Neural-network predictions for known or invented materials (not calculations):

crystal & space group & case & method & remark & result \\
\hline
orthorhombic cobalt phosphoselenide & Pbca & - & ML-r2SCAN & - & electronic permittivity by r2SCAN 18.8 \\
Al0.125Ga0.875N/In0.25Ga0.75N on ZnO(10−10) & - & - & ML-HSE06 + SOC & this method failed a lab check & hole barrier from the first layer into the second -0.25 eV \\
Ag2W2O7 & P-1 & I on O's site & ML-r2SCAN with HSE06 band edges & further charges may be stable & transition level above valence band (+1/0) 2.12 eV \\
hexagonal ZnZr₃C₂ & P6₃/mmc & - & ML-PBEsol & - & energy of formation -0.70 eV/atom \\
orthorhombic MoAc₂O₆ & Fmm2 & - & ML-r2SCANh & - & static permittivity 14.8 \\
orthorhombic ZnTbCsSe₃ & Cmcm & zirconium at the terbium position & ML-r2SCAN+rVV10 with HSE06 band edges & further charges may be stable; 4f levels left out & transition level above valence band (0/-1) 2.86 eV \\
trigonal In₄HfC₄ & P3̄m1 & - & ML-r2SCAN+rVV10, quasi-harmonic to first order & - & mean linear thermal expansion at 300 K by r2SCAN 8.3 10⁻⁶/K \\
tetragonal NpSr₂O₂N₂ & I4/mmm & (211) surface, from the bulk band edges & ML-r2SCAN+U & - & ionization energy 3.06 eV \\
triclinic V₉Sr₆Se₁₁S₁₁O₂ & P1̄ & - & ML-r2SCAN & - & electronic permittivity 8.6 \\
triclinic LiMnC₂O₆ & P1̄ & - & ML-r2SCAN+U & - & mean electron mass 10.5 m_e \\
monoclinic PbBe₄BaO₇ & C2/m & neutral oxygen vacancy, under oxygen-rich conditions & ML-r2SCAN+rVV10 & - & defect formation energy 3.07 eV \\
orthorhombic caesium magnesium phosphate & Pna2₁ & - & ML-r2SCAN & - & static permittivity 6.45 \\
Ta₀.₄₇Bi₀.₄₄Ba₀.₀₉Ox glass & - & - & ML-r2SCAN+rVV10 & a learned potential made the glass & formation energy -2.44 eV/atom \\
tetragonal FeNaS₂ & I4̄2d & (110) surface & ML-r2SCAN & - & surface energy 0.48 J/m2 \\
junction between BiSc₀.₂₅Al₀.₇₅O₃ and K₀.₅Ag₀.₅Ta₀.₇₅Sb₀.₂₅O₃, coherently strained to (001)-oriented Ba₀.₅Pb₀.₅TiO₃ & - & - & an ML model of a dielectric-dependent hybrid + SOC & this method failed a lab check & hole barrier from the first layer into the second 0.64 eV \\
triclinic SiZrO₄ & P1̄ & (11̄1) surface & ML-r2SCAN & - & ionization energy 7.38 eV \\